Approximate values from a learned model for known or invented materials (not simulated directly)

ML-HSE run on YAgS₂ [No. 19], vanadium-on-Y substitution (remark: further charges may be stable) finished: acceptor ionization energy (0/1-) = 1.03 eV
ML-r²SCAN with HSE06 band edges run on C₁₁H₁₉NO₄ [No. 1], O_H center (remark: further charges may be stable) finished: acceptor ionization energy (0/1-) = 3.52 eV
ML-DD-RSH-CAM run on Cu2ZnGeS4 [I-4], F on S's site (remark: further charges may be stable) finished: acceptor ionization energy (0/1-) = 1.72 eV
ML-HSE run on CaAl2O4 [P21/m], Mg on Al's site (remark: further charges may be stable) finished: acceptor ionization energy (0/1-) = 0.57 eV